## MnCoGe4 (I4/mcm)
ML-r²SCAN results
bulk modulus B_0: 101 GPa

## Ca8CoCr7F40 (P-1, triclinic)
ML-r2SCAN+U results
bulk modulus B_0: 65 GPa

## SrLaCoRuO6 (Pc, monoclinic)
ML-r2SCAN+U results
bulk modulus B_0: 162 GPa

## Ba2HCl2F (P4/nmm, tetragonal)
ML-r²SCAN results
bulk modulus B_0: 40.7 GPa

## SrYSi4RhAu3 (C2/m, monoclinic)
ML-r²SCAN results
bulk modulus B_0: 113 GPa

## NiMnNbO6 (I4/mmm, tetragonal)
ML-r2SCAN+U results
bulk modulus B_0: 201 GPa

## ZnIn2Se4 (R3m, rhombohedral)
ML-r2SCAN+rVV10 results
bulk modulus B_0: 46.4 GPa

## Ba2MnZrO6 (Fm-3m, cubic)
ML-r2SCAN+U results
bulk modulus B_0: 170 GPa